This document contains no calculations or measurements, only machine-learned estimates of what each named method would give. Some random noise has been added.

For the best-site segregation energy for interstitial palladium at the interface between a-HfSiO4 and Si(100) (remark: an idealized interface; a learned potential made the glass), the ML-DFT-r2SCAN value is about -0.3 eV.
What does ML-DFT-HSE06 give for the Eb (neutral pair from neutral constituents, positive if bound) of a Co substitutional next to a Mn substitutional in elemental silicon? 1.64 eV.
For an interface holding carbon at a coverage of 1.05 ML between Pd(001) and rock salt-type MgO(110) (remark: not checked against measurements), the work of separation after relaxation expected from ML-DFT-r2SCAN is 1.5 J/m2.
Note that the ML-DFT-HSE06 E_b (neutral pair from neutral constituents, isolated defects minus complex) for a magnesium-on-germanium substitution next to copper in an interstitial position (Mg_Ge–Cu_i) in tetragonal GeO2 is about 4.3 eV.
In this work, the binding energy (positive if they attract) (between neutral defects) for a Zn dopant on a Ti site neighboring a Si dopant on an O site (Zn$_{Ti}$–Si$_{O}$) in anatase TiO$_{2}$ (I4$_{1}$/amd, no. 141) at the ML-DFT-HSE06 level is 2.6 eV.
Applied to the vacancy-centred SSe2V cluster in diamond-cubic germanium (Fd-3m) (remark: all defects neutral), ML-DFT-HSE06 gives the total binding energy as 6.75 eV.
With exchange and correlation described by ML-DFT-r2SCAN, the segregation energy (final minus initial energy as the dopant leaves the semiconductor interior for the best interface site) for tellurium on the Si sublattice in the interfacial region of La/SiGe(100) (remark: an idealized interface) is -2.3 eV.
In the ML-r2SCAN+rVV10 description of the Fe(110)-on-Sn-terminated 211 MAX-type Zr2SnC(0001) interface carrying manganese at a dose of 1.2e15 cm^-2 (remark: this method has passed no lab check, and failed one on pairs that react), the relaxed work of separation is about 3.43 J/m2.
Result for an interface between a-Ti0.6Zn0.4O1.6 and SiGe(100) containing the oxygen interstitial (remark: an idealized interface; a learned potential made the glass), ML-DFT-r2SCAN level, segregation energy per atom (most stable interface position minus a position inside the semiconductor): -0.2 eV.
At the ML-DFT-HSE06 level, the binding energy for neutral pair from neutral constituents (isolated defects minus complex) for the Au(i)-N(i) complex in rutile tin(IV) oxide (#136) is 1.5 eV.
For Ni on Ge's site next to interstitial Pd in zinc-blende SiGe (F-43m, an ordered alloy), the pairing energy (neutral defects, > 0 is attractive) at the ML-DFT-HSE06 level of theory is 1.52 eV.
For Cu(001) in contact with fluorite-type CaF2(111) across an interface containing an amount of oxygen equivalent to 0.83 ML (remark: not checked against measurements), the impurity-modified work of separation expected from ML-DFT-r2SCAN is about 0.40 J/m2.
